These calculated values have been blurred a little, so none is exact

According to approximate r2SCAN, Pt migration by the vacancy mechanism in NiSi2 (space group Fm-3m) (fluorite-type, on Ni's site, paired with a vacancy of Ni) (remark: In r2SCAN the search met a form with two or more host atoms on other elements' sites, 3.0 eV under the path's top; The r2SCAN search in 96 sites also met a path whose top is at only about 2.9 eV) has a migration barrier for 3D percolation of 3.96 eV.
At the approximate r2SCAN level, Sb migration by the interstitial mechanism in Cu2O (space group Pn-3m) (cuprite, charge +1) (remark: The lowest form's or the saddle's largest moves, in the smaller cell and then in HSE06, add up to over 0.8 Å, so HSE06's value is less sure; In HSE06, in the smaller cell, the end of a hop relaxed to below the form that HSE06's barrier counts from, so that barrier may be too low by about 0.2 eV) shows a migration barrier for 3D percolation of 0.36 eV.
According to approximate HSE06, Ru migration by the interstitial mechanism in ZnTe (space group F-43m) (zinc-blende, charge 0, unpaired electrons: 2) (remark: The search reached its limit of time before it had tried every likely hop, so a lower path is likelier than usual) has a migration barrier for 3D percolation of 1.28 eV.
According to approximate r2SCAN, diffusion of interstitial P in polar orthorhombic hafnia (q=+5) has a migration energy along [0 0 1] of 1.82 eV.
At the approximate HSE06 level, diffusion of interstitial Fe in wurtzite aluminum nitride (q=+2) (remark: At the highest saddle the closed shell isn't the lowest electronic state; If the spin changes on the way, to 4 unpaired electrons, the barrier in r2SCAN could be as low as 1.30 eV; In HSE06 the form with 4 unpaired electrons is 0.10 eV lower, and its own barrier is 1.11 eV; If the spin changes on the way, to 2 unpaired electrons, the barrier in r2SCAN in the smaller cell could be as low as 1.97 eV) shows a migration barrier within the (0 0 1) plane of 2.95 eV.
According to approximate r2SCAN, diffusion of interstitial Zn in bixbyite yttria (q=+2) has a migration barrier for 3D percolation of 0.85 eV.
At the approximate r2SCAN level, diffusion of interstitial N in zircon-type hafnium orthosilicate (q=-3) shows a migration energy along [0 1 0] of 1.89 eV.
At the approximate r2SCAN level, diffusion of interstitial W in zinc-blende ZnS (q=0) (remark: The program warned of excitonic_instability at the lowest form or on the highest hop, so an electronic state may not be the lowest; At the highest saddle the closed shell isn't the lowest electronic state; If the spin changes on the way, to 4 unpaired electrons, the barrier in r2SCAN could be as low as 0.61 eV; If the spin changes on the way, to 4 unpaired electrons, the barrier in HSE06 could be as low as 0.64 eV; If the spin changes on the way, to 2 unpaired electrons, the barrier in r2SCAN in the smaller cell could be as low as 0.98 eV) shows a migration barrier for 3D percolation of 1.35 eV.
According to approximate r2SCAN, Sn migration by the vacancy mechanism in GaP (space group F-43m) (zinc-blende, on Ga's site, paired with a vacancy of Ga, charge -2) has a migration barrier for 3D percolation of 2.2 eV.
At the approximate r2SCAN level, Au migration by the vacancy mechanism in Ta (space group Im-3m) (bcc, on Ta's site, paired with a vacancy of Ta) shows a migration barrier for 3D percolation of 2.01 eV.
According to approximate r2SCAN, Ni migration by the interstitial mechanism in Si (space group Fd-3m) (diamond-cubic, charge 0) has a migration barrier for 3D percolation of 0.26 eV.
According to approximate r2SCAN, diffusion of interstitial He in corundum aluminum oxide (q=0) has a migration barrier for 3D percolation of 2.42 eV.
At the approximate r2SCAN level, Cl migration by the vacancy mechanism in Sc2O3 (space group Ia-3) (bixbyite, on O's site, paired with a vacancy of O, charge +3) shows a migration barrier for 3D percolation of 2.09 eV.
At the approximate r2SCAN level, diffusion of interstitial Pd in anatase titania (q=+2) shows a migration barrier for 3D percolation of 1.56 eV.
At the approximate r2SCAN level, diffusion of interstitial C in monoclinic zirconium dioxide (q=-2) shows a migration barrier within the (1 0 0) plane of 1.93 eV.
At the approximate r2SCAN level, diffusion of the Mo_Ti-V_Ti complex in rock-salt titanium mononitride (remark: The test that the top is a first-order saddle didn't settle) shows a migration barrier for 3D percolation of 4.16 eV.
According to approximate HSE06, diffusion of the B_La-V_La complex in hexagonal lanthana (q=-3) has a migration barrier within the (0 0 1) plane of 1.72 eV.
At the approximate r2SCAN level, diffusion of the Cu_Ir-V_Ir complex in fcc iridium shows a migration barrier for 3D percolation of 2.48 eV.
According to approximate r2SCAN, diffusion of the Ge_Co-V_Co complex in fluorite-type cobalt disilicide (remark: In r2SCAN the search met a form with two or more host atoms on other elements' sites, 1.7 eV under the path's top) has a migration barrier for 3D percolation of 2.55 eV.
At the approximate r2SCAN level, diffusion of interstitial Ta in ordered zinc-blende In₀.₅Ga₀.₅As (q=+2, unpaired electrons: 1) (remark: The search reached its limit of time before it had tried every likely hop, so a lower path is likelier than usual) shows a migration barrier within the (0 0 1) plane of 0.74 eV.
At the approximate r2SCAN level, diffusion of the Ti_In-V_In complex in bixbyite indium(III) oxide (q=-2) (remark: The lowest form's or the saddle's largest moves, in the smaller cell and then in HSE06, add up to over 0.8 Å, so HSE06's value is less sure) shows a migration barrier for 3D percolation of 2.58 eV.
According to approximate HSE06, diffusion of interstitial Cl in 4H-silicon carbide (q=+1) has a migration barrier within the (0 0 1) plane of 2.62 eV.
According to approximate r2SCAN, diffusion of interstitial H in zinc-blende gallium antimonide (q=-1) has a migration barrier for 3D percolation of 1.55 eV.
According to approximate r2SCAN, diffusion of interstitial Cu in wurtzite beryllia (q=+1) has a migration barrier within the (0 0 1) plane of 0.24 eV.
At the approximate HSE06 level, diffusion of interstitial Zn in tetragonal stannous oxide (q=+2) shows a migration barrier within the (0 0 1) plane of 0.61 eV.
According to approximate r2SCAN, Be migration by the vacancy mechanism in ZnO (space group P63mc) (wurtzite, on Zn's site, paired with a vacancy of Zn, charge -2) has a migration barrier for 3D percolation of 1.66 eV.
At the approximate r2SCAN level, diffusion of interstitial F in diamond-cubic germanium (q=-1) shows a migration barrier for 3D percolation of 0.28 eV.
At the approximate r2SCAN level, As migration by the interstitial mechanism in ZrSiO4 (space group I41/amd) (zircon-type, charge -1) shows a migration energy along [0 0 1] of 0.54 eV.
At the approximate r2SCAN level, diffusion of interstitial Fe in diamond-cubic carbon (q=+1, unpaired electrons: 1) shows a migration barrier for 3D percolation of 0.96 eV.
According to approximate HSE06, diffusion of interstitial P in ordered zinc-blende Si₀.₅Ge₀.₅ (q=-1) has a migration barrier for 3D percolation of 0.49 eV.
According to approximate r2SCAN, diffusion of interstitial Si in α-quartz germania (q=+4) (remark: The lowest form's or the saddle's largest moves, in the smaller cell and then in HSE06, add up to over 0.8 Å, so HSE06's value is less sure) has a migration energy along [0 0 1] of 0.92 eV.
According to approximate r2SCAN, diffusion of the Si_Ga-V_Ga complex in zinc-blende gallium(III) arsenide (q=-2) has a migration barrier for 3D percolation of 2.76 eV.